formula, space group, system, functional, remark, result
half-Heusler HoNiSb(110)/zinc-blende ZnTe(110) interface, -, -, ML-r²SCAN+rVV10, this method failed a lab check, ideal work of separation (W_sep) 1.61 J/m2
SrNbO2N, Cc, -, ML-r²SCANh, without LO-TO splitting, highest phonon wavenumber at q = 0 (without LO–TO splitting) 978 cm-1
monoclinic Ba₈PtN₂, C2/m, -, ML-r²SCAN+rVV10, -, predicted VBM–CBM gap 0.00 eV
monoclinic SrNi(OH)₄·H₂O, P2/c, "(100) face, from the bulk band edges", ML-r²SCAN, -, E_vac − E_VBM 4.64 eV
Pt, R-3m, dilute Al solute, ML-r²SCAN+rVV10, -, impurity solution energy relative to its pure element -2.89 eV
tetragonal Ru₂MnGe, P4/mmm, -, ML-r²SCAN, -, plasma frequency ωp 3.78 eV
tetragonal Y₂B₆PSe₄S₃, I4/mmm, -, ML-r²SCAN, -, predicted VBM–CBM gap 0.64 eV
RhAl2, Fd-3m, "neutral Al vacancy, Al-rich", ML-r²SCAN, -, ΔEf 2.31 eV
"Co-Ga-P metallic glass (19 at.% Ga and 19 at.% P, balance Co)", -, -, ML-r²SCAN, a learned potential made the glass, energy of formation ΔEf -0.14 eV atom⁻¹
Au(111)–Ti-terminated Ti₃SiC₂(0001) (312 MAX type) interface, -, -, ML-r²SCAN+rVV10, this method failed a lab check, separation work 4.34 J/m2
KTa₀.₇₅Nb₀.₂₅O₃–SrZr₀.₇₅Ti₀.₂₅O₃ heterointerface grown on KTa₀.₅Nb₀.₅O₃(001), -, -, an ML model of a dielectric-dependent hybrid with spin–orbit coupling, this method failed a lab check, valence band step from SrZr₀.₇₅Ti₀.₂₅O₃ to KTa₀.₇₅Nb₀.₂₅O₃ 0.16 eV
rhombohedral NaCeIn₂Br₆, R3, -, ML-r²SCAN+U+rVV10, -, enthalpy of formation -1.50 eV atom⁻¹
Pb2TiPoS6, C2/m, -, ML-HSE06, -, high-frequency dielectric constant 11.7
monoclinic Ga₄GeSe₈, C2/m, evaluated at temperature T = 300 K, ML-r²SCAN, -, isotopically pure lattice thermal conductivity 2.07 W m⁻¹ K⁻¹
C3H3KO3, P21/c, "(100) surface, from the bulk band edges", ML-HSE06, -, E_vac − E_VBM 6.11 eV
amorphous Sb17Te66Se17, -, -, ML-r²SCAN+rVV10, a learned potential made the glass, modulus of elasticity in tension 19.8 GPa
InTe bilayer, -, -, ML-r²SCAN+rVV10, this method failed a lab check, work of adhesion (Wad) 0.229 J/m2
Pnma NaMgF3(010) on P-3m1 Ge2As2Te5(0001), -, -, ML-r²SCAN+rVV10, this method failed a lab check, ideal work of separation (W_sep) 0.30 J/m2
PbRu2S6, P-31m, (10-11) surface, an ML model of the study of adsorption in HSE06+D4 (starting from r²SCAN's structures), -, HSE06+D4 adsorption energy of oxygen 1.19 eV
Gd4HoO4Se3, P2/m, -, ML-HSE06, 4f levels left out, predicted VBM–CBM gap 0.99 eV
cubic YMoSe₃, F4̄3m, -, ML-r²SCAN+rVV10, -, enthalpy of formation -1.15 eV atom⁻¹
cubic YGaBiO₆, I2₁3, -, ML-r²SCAN, without LO-TO splitting, highest phonon wavenumber at q = 0 (without LO–TO splitting) 668 cm-1
orthorhombic Ca₂TiO₄, Pnma, Ta incorporated on the Ti sublattice (Ta_Ti), ML-HSE06, further charges may be stable, (+/0) thermodynamic transition level above the valence band edge 4.93 eV
Fm-3m TaN(100) on C2/m As2Te3(001), -, -, ML-r²SCAN+rVV10, this method failed a lab check, ideal work of separation (W_sep) 1.36 J/m2